ScRe₂ on AlGaN₂(0001) / ML-r2SCAN / specific interfacial energy: -0.5 J m-2
ordered Cd₀.₄Zn₀.₆O (P4/mmm) / ML-r2SCAN / estimated energy gap: 0.0 eV
P63mc BeO(10-10) on R-3m Sr3V2O8(0001) / ML-r2SCAN+rVV10 with HSE06 band edges / valence band offset of BeO with respect to Sr₃V₂O₈: -0.2 eV
ordered Cs₀.₅Rb₀.₅O (P6₃mc), (101̄1) surface plane, from the bulk band edges / ML-r2SCAN / ionization potential (IP): 1.8 eV